Machine-learning estimates for possibly hypothetical materials.

Task: estimate the ML-DFT (r2SCAN) result for TiNbP (Pnma).
Answer: Debye temperature Θ_D based on the mean phonon frequency ⟨ω⟩ 495 K

Q: What does ML-DFT (r2SCAN) give for CaBiO(VO4) (P-1, triclinic)?
A: The Debye temperature Θ_D based on the mean phonon frequency ⟨ω⟩ is 664 K.

Task: estimate the ML-DFT (r2SCAN) result for Rb2B3H16C3 (P21).
Answer: Debye temperature Θ_D based on the mean phonon frequency ⟨ω⟩ 2153 K

Q: What does ML-DFT (r2SCAN) give for BaCuTiO4 (P31c)?
A: The Debye temperature Θ_D based on the mean phonon frequency ⟨ω⟩ is 608 K.

Task: estimate the ML-DFT (r2SCAN) result for SrAu (Cmcm, orthorhombic).
Answer: Debye temperature Θ_D based on the mean phonon frequency ⟨ω⟩ 153 K

Q: What does ML-r2SCAN+U give for Ca2Al2O5 (Pnma, orthorhombic)?
A: The Debye temperature Θ_D based on the mean phonon frequency ⟨ω⟩ is 774 K.

Q: What does ML-r2SCAN+U give for CaSr2VF8 (Cmmm)?
A: The Debye temperature Θ_D based on the mean phonon frequency ⟨ω⟩ is 451 K.

Q: What does ML-DFT (r2SCAN) give for BaMg2Zn2F10 (Immm, orthorhombic)?
A: The Debye temperature Θ_D based on the mean phonon frequency ⟨ω⟩ is 516 K.

Task: estimate the ML-DFT (r2SCAN) result for Hf6In2N (Fm-3m, cubic).
Answer: Debye temperature Θ_D based on the mean phonon frequency ⟨ω⟩ 303 K

Task: estimate the ML-DFT (r2SCAN) result for K2NaAlBr6 (R-3m).
Answer: Debye temperature Θ_D based on the mean phonon frequency ⟨ω⟩ 226 K

Task: estimate the ML-r2SCAN+U result for GdVO(PO4) (P3, trigonal).
Answer: Debye temperature Θ_D based on the mean phonon frequency ⟨ω⟩ 837 K

Task: estimate the ML-DFT (r2SCAN) result for Li2MoO4 (R-3).
Answer: Debye temperature Θ_D based on the mean phonon frequency ⟨ω⟩ 782 K

Q: What does ML-DFT (r2SCAN) give for AcIrO3 (P-4m2)?
A: The Debye temperature Θ_D based on the mean phonon frequency ⟨ω⟩ is 582 K.

Task: estimate the ML-DFT (r2SCAN) result for La4N2S (C2/m, monoclinic).
Answer: Debye temperature Θ_D based on the mean phonon frequency ⟨ω⟩ 348 K

Task: estimate the ML-DFT (r2SCAN) result for Al4P2O9 (Pbam).
Answer: Debye temperature Θ_D based on the mean phonon frequency ⟨ω⟩ 978 K

Q: What does ML-DFT (r2SCAN) give for Rb2(H3AsO4)(SeO4) (Pc, monoclinic)?
A: The Debye temperature Θ_D based on the mean phonon frequency ⟨ω⟩ is 1135 K.

Q: What does ML-r2SCAN+rVV10 give for TiOSe (P4/nmm)?
A: The Debye temperature Θ_D based on the mean phonon frequency ⟨ω⟩ is 541 K.

Q: What does ML-r2SCAN+rVV10 give for Sr3CdGa7As4S10 (P21/m)?
A: The Debye temperature Θ_D based on the mean phonon frequency ⟨ω⟩ is 361 K.

Task: estimate the ML-DFT (r2SCAN) result for La3Ga5Mo3As2O26 (Cm).
Answer: Debye temperature Θ_D based on the mean phonon frequency ⟨ω⟩ 737 K

Task: estimate the ML-DFT (r2SCAN) result for CaBe3O4 (I-42m, tetragonal).
Answer: Debye temperature Θ_D based on the mean phonon frequency ⟨ω⟩ 1012 K

Q: What does ML-DFT (r2SCAN) give for SrVO2(AsO4) (P21/c, monoclinic)?
A: The Debye temperature Θ_D based on the mean phonon frequency ⟨ω⟩ is 763 K.

Q: What does ML-DFT (r2SCAN) give for Pr2AlO3N (I4mm, tetragonal)?
A: The Debye temperature Θ_D based on the mean phonon frequency ⟨ω⟩ is 658 K.

Task: estimate the ML-DFT (r2SCAN) result for CdAlSbTe (Cc).
Answer: Debye temperature Θ_D based on the mean phonon frequency ⟨ω⟩ 280 K

Q: What does ML-DFT (r2SCAN) give for Rb21Tl3In8S16 (Pnnm)?
A: The Debye temperature Θ_D based on the mean phonon frequency ⟨ω⟩ is 212 K.